Compound	Space group	System	Functional	Remark	Result
trigonal SrZn<sub>2</sub>P<sub>2</sub>(0001)/tetragonal InGaAs<sub>2</sub>(100) [zincblende (110)] junction	-	-	ML-r²SCAN+rVV10 with HSE06 band edges	-	VBM of SrZn<sub>2</sub>P<sub>2</sub> relative to InGaAs<sub>2</sub> -0.12 eV
interface of AlAs<sub>1−x</sub>Sb<sub>x</sub> (x = 0.8125) with AlAs<sub>1−x</sub>Sb<sub>x</sub> (x = 0.4375) grown on InAs(110)	-	-	ML-HSE06 + SOC	this method failed a lab check	VBM of AlAs<sub>0.1875</sub>Sb<sub>0.8125</sub> relative to AlAs<sub>0.5625</sub>Sb<sub>0.4375</sub> 0.13 eV
β-AlGaO3/β-Y0.25Ga1.75O3 on β-AlIn0.25Ga0.75O3(010)	-	-	an ML model of a dielectric-dependent hybrid + SOC	this method failed a lab check	CBM of β-Y<sub>0.25</sub>Ga<sub>1.75</sub>O<sub>3</sub> relative to β-AlGaO<sub>3</sub> -0.90 eV
CaRuF5	P21/c	(100) surface	ML-r²SCAN	-	E<sub>vac</sub> − E<sub>VBM</sub> 5.78 eV